Provenance: each value below was estimated by a machine-learned model emulating the named method, and none was calculated or measured. Some random noise has been added.

The work of separation that ML-estimated r2SCAN assigns to In(101) bonded to Ti-ended Mn5Si3-type Ti5Si3(0001) with 9.8 N atoms per square nanometre in between (remark: not checked against measurements) is 0.83 J/m2.
We consider the Ir(001)/ZrSiO4(100) (zircon structure) interface after the addition of 2.5e14 atoms/cm² of O (remark: not checked against measurements), for which the ML-estimated r2SCAN work of separation is 0.9 J/m².
Evaluating the work of separation after relaxation for the Mg(0001)/TiN(001) (rock salt structure) boundary decorated with 8.1 S atoms per square nanometre (remark: not checked against measurements) with ML-estimated r2SCAN gives 0.5 J/m².
The relaxed separation work (lower of the values for leaving the impurity on the film or on the substrate) for Ir(111) in contact with Nb2O5(110) (B-type pentoxide structure) across an interface containing 0.58 ML of Cl (remark: not checked against measurements), according to ML-estimated r2SCAN, is 0.3 J/m2.
Applied to the Ag(001)/RuB2(110) (ruthenium diboride structure) interface after the addition of B at a dose of 4.6e14 cm^-2 (remark: not checked against measurements), ML-estimated r2SCAN gives the relaxed work of separation (cost per unit area of detaching the film, with the impurity on the more favourable face) as 2.0 J/m².
